These calculated values have been blurred a little, so none is exact

silicon, N interstitial, q = -1 by approximate r2SCAN → activation energy for migration (in all three dimensions) 0.71 eV
cubic GaAs, nearest-neighbour configuration of Cu on the Ga sublattice and a single Sn atom replacing Ga by approximate HSE06 → binding energy (Fermi level at the valence band's top) 0.31 eV
wurtzite AlN, Sc in place of one Al atom paired with Si in place of one Al atom by approximate HSE06 → stabilization energy of the pair in Sc_Al(0) + Si_Al(+1) + e⁻ → Sc_Al–Si_Al(0) 0.65 eV
4H-SiC, P atom occupying a Si site beside a P_C substitution by approximate HSE06 → fixed-charge binding energy for P_C(+1) + P_Si(+1) → P_C–P_Si(+2) -0.01 eV